ML-DFT-r2SCAN gives Ni8AuSi2 (Immm) a DOS at the Fermi level (SOC included) of 0.66 per eV per atom.